# Values estimated by a neural network

Co–Ba–B metallic glass (62 at.% Co, 7 at.% Ba and 31 at.% B) by ML-r²SCAN (remark: a learned potential made the glass; the modulus is about 15% above a fully relaxed glass's) → modulus of elasticity 133 GPa
NbTi2O5 [Pmn21] by ML-r²SCAN+U+rVV10 (remark: without LO-TO splitting) → highest Γ-point phonon frequency 722 cm^-1
AcGeBO5 [P3121], (10-14) surface by ML-r²SCAN → E_surf 0.93 J m-2
CdPt deposited on amorphous SiO2 by ML-r²SCAN (remark: a learned potential made the glass) → unrelaxed work of adhesion 0.40 J m-2
CuMgGe (10-16) [P63/mmc] by ML-r²SCAN → E_surf 0.86 J m-2
BPO4(100) [I-4] covered by TiN(100) [Fm-3m] by ML-r²SCAN+rVV10 with HSE06 band edges (remark: this method failed a lab check) → electron Schottky barrier 2.42 eV
IrNiFeGaZn4 [F-43m] by ML-r²SCAN → intraband plasma frequency 3.58 eV
a-Si-Zr-O-N (cation ratio Si:Zr = 97:3, N/(N+O) = 0.73) by ML-r²SCAN+rVV10 (remark: a learned potential made the glass) → mass density ρm 3.01 g/cm3
K2Co3Zn13 [P-6m2] by ML-r²SCAN+rVV10 → incompressibility 49.7 GPa
ScHf3B4 [Pm] by ML-r²SCAN → enthalpy of formation -0.77 eV per atom
a-Ag–Ga–Ge–S (34 at.% Ag, 10 at.% Ga, 24 at.% Ge and 32 at.% S) by ML-r²SCAN (remark: a learned potential made the glass) → static dielectric constant 21.6
ZnNi2FeC [P4/mmm] by ML-r²SCAN, quasi-harmonic to first order → average linear CTE at room temperature (r2SCAN) 10.6 ×10⁻⁶ K⁻¹
AlRbTe2 [I4/mcm], F incorporated on the Te sublattice (F(Te)), growth conditions giving the lowest defect formation energy by ML-r²SCAN with HSE06 band edges (remark: further charges may be stable) → defect formation energy with EF halfway between the VBM and CBM 1.58 eV
SrSn2Ni3P6O24 [P1] by ML-HSE → predicted energy band gap 0.78 eV
CrCaF6 [R-3] by ML-r²SCAN+U → incompressibility 14.5 GPa
Cr3Zr deposited on amorphous Al2O3 by ML-r²SCAN (remark: a learned potential made the glass) → unrelaxed work of adhesion 2.98 J m-2